compound  theory  work per unit area to rigidly separate the interface [J/m2]
RuAl(110)/single-layer HfS₂  ML-r2SCAN+rVV10  1.61
NbC(100)/single-layer MoS₂  ML-r2SCAN+rVV10  0.73
Al(111)/single-layer GeS  ML-r2SCAN+rVV10  0.58
Ni(110)/single-layer HfSe₂  ML-r2SCAN+rVV10  1.41